Values estimated by a neural network for possibly hypothetical materials:

According to ML-DFT-r2SCAN, Au<sub>2</sub>B<sub>2</sub>S<sub>3</sub>Se (C2, No. 5) has a static permittivity of 11.7.